Task: estimate the ML-r2SCAN result for hexagonal Mg₅Ga₂Al [P6₃/mmc, no. 194].
Answer: ratio of bulk to shear moduli (K/G) 2.04

Q: What does ML-r2SCAN+U give for hexagonal Pd₃Cr₂MoO₉ [P6₃/mmc, no. 194]?
A: The ratio of bulk to shear moduli (K/G) is 2.61.

Task: estimate the ML-r2SCAN result for tetragonal Sr₂Zn₄Ni₁₃Pt [I4/mmm, no. 139].
Answer: ratio of bulk to shear moduli (K/G) 2.29

Task: estimate the ML-r2SCAN result for hexagonal GdInTl [P6₃/mmc, no. 194].
Answer: ratio of bulk to shear moduli (K/G) 1.95